Estimated by a model fitted to DFT

Task: estimate the estimated DFT-HSE06 result for a Ti_Hf-Ta_Hf pair in monoclinic HfO2 (No. 14).
Answer: binding energy for Fermi level at the host's own trapped hole's level (positive means attraction) -0.12 eV

Q: What does ML-predicted DFT-HSE06 give for N on Si's site next to Ti on Si's site in 4H-SiC (P63mc) (remark: shallow levels aren't counted)?
A: The donor level (+/0) above Ev is 1.83 eV.